crystal  functional  remark  Φ_Bn [eV]
Zr3Cu4Si2/GaN(000-1) stack  ML-r2SCAN with HSE06 band edges  this method failed a lab check  0.84
NbPtSi/Si(110) stack, with interfacial Al  ML-r2SCAN with HSE06 band edges  this method failed a lab check  0.59
ZrRuSi/4H-SiC(0001) stack  ML-r2SCAN with HSE06 band edges  this method failed a lab check  1.21
IrGa/Si(001) stack  ML-r2SCAN with HSE06 band edges  this method failed a lab check  0.64
Er2Pt on BAs(001)  ML-r2SCAN with HSE06 band edges  this method failed a lab check; 4f levels left out  1.03
MoB/AlN(000-1) stack  ML-r2SCAN with HSE06 band edges  this method failed a lab check  2.37
Zr2Cu on 6H-SiC(0001)  ML-r2SCAN with HSE06 band edges  this method failed a lab check  0.95
CoGa3 on InAs(110)  ML-r2SCAN with HSE06 band edges  this method failed a lab check  -0.40
YRh2/AlGaN2(000-1) stack  ML-r2SCAN with HSE06 band edges  this method failed a lab check  1.13
Y3Si5 on β-Ga2O3(-201)  ML-r2SCAN with HSE06 band edges  this method failed a lab check  -0.30
Pt5Ga3 on ZnO(10-10)  ML-r2SCAN with HSE06 band edges  this method failed a lab check  0.05
ZrC/AlGaSb2(110) stack  ML-r2SCAN with HSE06 band edges  this method failed a lab check  0.37
PtSb/Ge(110) stack  ML-r2SCAN with HSE06 band edges  this method failed a lab check  0.68
ZrB2/c-BN(001) stack  ML-r2SCAN with HSE06 band edges  this method failed a lab check  2.89
V2C/GaAs(001) stack  ML-r2SCAN with HSE06 band edges  this method failed a lab check  0.57
NiB on CdTe(001)  ML-r2SCAN with HSE06 band edges  this method failed a lab check  0.39
HfNi2Si2/Si(001) stack, with interfacial Ga  ML-r2SCAN with HSE06 band edges  this method failed a lab check  0.54
YZn3/Si(001) stack, with interfacial B  ML-r2SCAN with HSE06 band edges  this method failed a lab check  0.22
Zr2Pd/6H-SiC(0001) stack  ML-r2SCAN with HSE06 band edges  this method failed a lab check  0.87
Dy/c-BN(001) stack  ML-r2SCAN with HSE06 band edges  this method failed a lab check; 4f levels left out  3.46
Hf3Rh5/CdS(0001) stack  ML-r2SCAN with HSE06 band edges  this method failed a lab check  -0.15
Zr3In/ZnTe(110) stack  ML-r2SCAN with HSE06 band edges  this method failed a lab check  0.90
TiCu2Al on AlSb(001)  ML-r2SCAN with HSE06 band edges  this method failed a lab check  0.84
RhSn2/AlGaSb2(001) stack  ML-r2SCAN with HSE06 band edges  this method failed a lab check  0.47
Zr2Ga/AlGaSb2(001) stack  ML-r2SCAN with HSE06 band edges  this method failed a lab check  0.48
NiBi2 on SiGe(001)  ML-r2SCAN with HSE06 band edges  this method failed a lab check  0.75
TiZn2 on 3C-SiC(001)  ML-r2SCAN with HSE06 band edges  this method failed a lab check  0.28
W/GaN(0001) stack  ML-r2SCAN with HSE06 band edges  this method failed a lab check  0.72
SnP3/β-Ga2O3(001) stack  ML-r2SCAN with HSE06 band edges  this method failed a lab check  0.62
AuAl2/AlGaN2(10-10) stack  ML-r2SCAN with HSE06 band edges  this method failed a lab check  1.75
Zr3Ga2/AlSb(001) stack  ML-r2SCAN with HSE06 band edges  this method failed a lab check  0.92
CuS2/BP(001) stack  ML-r2SCAN with HSE06 band edges  this method failed a lab check  0.81